Within ML-r²SCAN+rVV10 with HSE06 band edges, monolayer HfSe2 on Pt(111) (remark: this method failed a lab check) is found to have a Schottky barrier height for electrons of 0.49 eV.
Within ML-DFT-r2SCAN, neutral V_O in AuBa6In7O16 (space group I-42d) (O-rich) is found to have a defect formation enthalpy ΔHf of 2.86 eV.